Estimated by a model fitted to DFT

We ran ML-r2SCAN+rVV10 on VN(100) (Fm-3m)/PtGe2(110) (Pnnm) and found that its work of separation is 1.2 J/m². We ran ML-r2SCAN+rVV10 on Ni3Ge(110) (Pm-3m)/CaTi2O4(021) (Cmcm) and found that its work of separation is 3.7 J/m².